Estimated by a model fitted to DFT

Crystal	Space group	System	Functional	Remark	Result
alpha-quartz O2Si	-	Ga replacing O next to Na replacing Si (GaO–NaSi)	ML-predicted HSE06 hybrid DFT	shallow levels aren't counted	charge-state transition level (2+/+) referenced to the VBM 2.29 eV
4H-CSi	-	migration of the Ta interstitial, 4+ charge state	ML-estimated r2SCAN meta-GGA	-	migration barrier 1.87 eV
GaInO4Zn	P2/m	Ta replacing In next to W replacing Zn (TaIn–WZn), ordered alloy structure	ML-HSE06 hybrid DFT	shallow levels aren't counted	charge-state transition level (5+/4+) referenced to the VBM 1.59 eV
β-Ga2O3	C2/m	N on O's site next to Sr on Ga's site	ML-predicted HSE06 hybrid DFT	-	binding energy Eb for (N(O)-Sr(Ga))•• formed from N(O)•• + Sr(Ga)× (isolated defects minus complex) 1.63 eV
TiO2	P42/mnm	Mn migration by the interstitial mechanism, rutile, charge +3	estimated r2SCAN meta-GGA	-	migration barrier 1.02 eV
monoclinic HfO2	P2_1/c	N replacing O next to N replacing O (NO–NO)	ML-estimated HSE06 hybrid DFT	-	binding energy Eb for (N(O)-N(O))•••• formed from N(O)•• + N(O)•• (isolated defects minus complex) 2.91 eV
h-BN	-	Ga replacing N next to S replacing N (GaN–SN)	ML-predicted HSE06 hybrid DFT	shallow levels aren't counted	charge-state transition level (+/0) referenced to the VBM 2.77 eV
monoclinic O2Zr	-	Ba replacing Zr next to Ni replacing Zr (BaZr–NiZr)	ML-estimated HSE06 hybrid DFT	shallow levels aren't counted	charge-state transition level (2-/4-) referenced to the VBM 2.35 eV
diamond cubic Si	Fd-3m	Bi on Si's site next to interstitial Cl	ML-predicted HSE06 hybrid DFT	-	binding energy Eb for (Bi(Si)-Cl(i))•• formed from Bi(Si)• + Cl(i)• (isolated defects minus complex) -0.37 eV
hexagonal GaN	-	Ta replacing Ga next to a Ga self-interstitial (Ta(Ga)–Ga(i))	estimated HSE06 hybrid DFT	shallow levels aren't counted	charge-state transition level (3+/2+) referenced to the VBM 2 eV
C	Fd-3m	substitutional Cl next to substitutional Si (ClC–SiC)	ML-estimated HSE06 hybrid DFT	-	binding energy Eb for n-type limit, EF = Ec (isolated defects minus complex) 0.94 eV
wurtzite AlN	P6_3mc	C replacing Al next to Ca replacing Al (CAl–CaAl)	surrogate HSE06 hybrid DFT	-	binding energy Eb for neutral defects (isolated defects minus complex) 4.3 eV
alpha-Al2O3	R-3c	Te on O's site next to Ti on Al's site	ML-estimated HSE06 hybrid DFT	shallow levels aren't counted	charge-state transition level (+/0) referenced to the VBM 4.33 eV
bixbyite In2O3	-	W replacing In next to the Fe interstitial (W(In)–Fe(i))	ML-HSE06 hybrid DFT	shallow levels aren't counted	charge-state transition level (4+/3+) referenced to the VBM 1.24 eV
rock-salt MgO	-	B replacing Mg next to the Mn interstitial (B(Mg)–Mn(i))	surrogate HSE06 hybrid DFT	shallow levels aren't counted	charge-state transition level (-/2-) referenced to the VBM 6.22 eV
HfZrO4	Pc	O on Zr's site next to a vacancy of Zr, an ordered alloy	ML-HSE06 hybrid DFT	shallow levels aren't counted	charge-state transition level (0/-) referenced to the VBM 1.58 eV
zinc-blende InP	F-43m	Re replacing In next to Si replacing P (ReIn–SiP)	ML-estimated HSE06 hybrid DFT	-	binding energy Eb for (Re(In)-Si(P))• formed from Re(In)•• + Si(P)′ (isolated defects minus complex) 1.03 eV
rutile GeO2	-	C interstitial next to the Cu interstitial (C(i)–Cu(i))	estimated HSE06 hybrid DFT	shallow levels aren't counted	charge-state transition level (3+/2+) referenced to the VBM 1.68 eV
rutile SnO2	P42/mnm	Ba on Sn's site next to Zn on Sn's site	estimated HSE06 hybrid DFT	shallow levels aren't counted	charge-state transition level (0/-) referenced to the VBM 1.23 eV
GaAs	F-43m	Cu migration by the interstitial mechanism, zinc-blende, charge 0	ML-estimated HSE06 hybrid DFT	-	migration barrier 0.3 eV
Cu2O	Pn-3m	Ge replacing Cu next to the H interstitial (Ge(Cu)–H(i))	surrogate HSE06 hybrid DFT	shallow levels aren't counted	charge-state transition level (+/0) referenced to the VBM 0.65 eV
zinc-blende CdTe	F-43m	Br on Te's site next to In on Cd's site	ML-estimated HSE06 hybrid DFT	shallow levels aren't counted	charge-state transition level (2+/0) referenced to the VBM 1.34 eV
zircon-type HfO4Si	-	As–vacancy pair moving on the O sublattice, 1- charge state	surrogate HSE06 hybrid DFT	-	migration barrier 4.14 eV
2H-WS2	P63/mmc	Si on W's site next to interstitial H	estimated HSE06 hybrid DFT	-	binding energy Eb for neutral defects (isolated defects minus complex) 2.02 eV